Approximate values from a learned model (not simulated directly)

When β-Al1.25In0.25Ga0.5O3/β-Al0.5In0.25Ga1.25O3 on β-Al0.5Ga1.5O3(−201) is calculated with an ML model of a dielectric-dependent hybrid + SOC (remark: this method failed a lab check), the hole barrier from β-Al1.25In0.25Ga0.5O3 into β-Al0.5In0.25Ga1.25O3 is -0.3 eV.
When orthorhombic HfMnZnIn (Pmmm) is calculated with ML-r²SCAN, the elastic shear modulus is 55 GPa.
We ran ML-r²SCAN on VSn2 on SiGe(001) and found that its specific interfacial energy is 0.9 J/m².
When the Pt/AlGaN2 (0001) metal-semiconductor junction is calculated with ML-r²SCAN with HSE06 band edges (remark: this method failed a lab check), the electron barrier height is 2.5 eV.
When the a-Ti0.9Si0.1O2/InAs insulator-semiconductor interface is calculated with ML-r²SCAN with hybrid band edges (remark: a learned potential made the glass; this method failed a lab check), the conduction-edge offset (barrier for electrons) is 2.1 eV.
When rhombohedral Sc2GePt4AlB2 (R-3m) is calculated with ML-r²SCAN, the predicted VBM–CBM gap is 0.0 eV.
We ran ML-HSE06 on the zinc vacancy (V_Zn) in monoclinic Zn4O(TaO4)2 (P2_1/c) (remark: further charges may be stable) and found that its acceptor ionization energy (0/-) is 0.9 eV.
When the monoclinic Rb4U5O16Cl2 (10-1) surface (P2_1/c) is calculated with ML-r²SCAN, the IP is 5.9 eV.
When cubic Na6ZnCl8 (Fm-3m) is calculated with ML-evGW0, the predicted VBM–CBM gap is 8.1 eV.
We ran ML-r²SCAN+rVV10 on a NiAl (110) contact to 1L SnO and found that its unrelaxed work of separation W_sep is 1.1 J/m².
We ran ML-HSE06 on the (001) surface of C16H18N2O (P-1) (from the bulk band edges) and found that its IP is 5.4 eV.
We ran ML-r²SCAN+rVV10 on a NbN (100) contact to 1L phosphorene and found that its unrelaxed work of separation W_sep is 1.6 J/m².
We ran ML-r²SCAN+rVV10 on amorphous Lu15Si12.4Al10.1O62.5 (remark: a learned potential made the glass) and found that its E is 103 GPa.
We ran ML-r²SCAN on the (0001) surface of Ba4LiMgFe2(CN)12 (R-3m) and found that its electron work function is 4.9 eV.
When amorphous As21Ge35Se38Te6 is calculated with ML-HSE06 (remark: a learned potential made the glass), the predicted gap without tail states is 1.7 eV.
When amorphous Si16.9B11.3Zr7O64.8 is calculated with ML-r²SCAN+rVV10 (remark: a learned potential made the glass), the density ρ is 2.7 g/cm3.
When Li-doped Cu at 750 K is calculated with ML-r²SCAN, the grain boundary segregation free energy is -0.2 eV.
When monoclinic LaCd2FeCo2F16 (C2/c) is calculated with ML-r²SCAN+U, the predicted VBM–CBM gap is 2.4 eV.
When BaCo6As4 (C2/c) is calculated with ML-GGA-PBEsol, the bulk modulus K is 148 GPa.
When the Mg0.9375Cd0.0625Se–In0.25Al0.75As0.25Sb0.75 heterointerface, coherently strained to (001)-oriented AlP0.5625Sb0.4375 is calculated with ML-HSE06 + SOC (remark: this method failed a lab check), the electron barrier from Cd0.0625Mg0.9375Se into In0.25Al0.75As0.25Sb0.75 is 0.0 eV.
We ran ML-r²SCAN+rVV10 on an Y (0001) contact to 1L WSSe (S side down) and found that its unrelaxed work of separation W_sep is 2.2 J/m².
When K2ThI6 (P21/c) is calculated with ML-r²SCAN+rVV10, the effective hole mass is 4 mₑ.
We ran ML-r²SCAN+U on rhombohedral Ca6Ga7Fe7Si2B14O43 (R-3) and found that its bulk modulus K is 148 GPa.
We ran ML-r²SCAN on ZrGaGe2 (P4/mmm) and found that its formation energy per atom is -0.3 eV/atom.
We ran ML-r²SCAN+rVV10 with HSE06 band edges on P4/mmm TiAlN2 (001) [rock salt (100)]/Fm-3m Rb2Se (110) (remark: this method failed a lab check) and found that its electron barrier height is 0.1 eV.
We ran ML-r²SCAN on CaHfC3N6 (P31c) and found that its ε_elec from r2SCAN is 3.7.
When bilayer FeBr2 is calculated with ML-r²SCAN+rVV10 (remark: this method failed a lab check), the interfacial work of separation is 0.21 J/m².
When Al5As3S3 (Pc) is calculated with ML-r²SCAN+rVV10, the formation energy per atom is -0.8 eV/atom.
We ran ML-r²SCAN, quasi-harmonic to first order on tetragonal MgTiN2 (P4_12_12) and found that its direction-averaged linear expansion coefficient α_L(300 K) computed with the r2SCAN functional is 4 ppm/°C.
When Na2Mn2O3 (Cm) is calculated with ML-HSE06, the predicted VBM–CBM gap is 2.1 eV.
When the monoclinic KUNbO6 (100) surface (P2_1/c) is calculated with ML-r²SCAN, the IP is 5.2 eV.
We ran ML-r²SCAN on hexagonal HoCu3B2 (P6/mmm) and found that its Drude plasma frequency is 5.2 eV.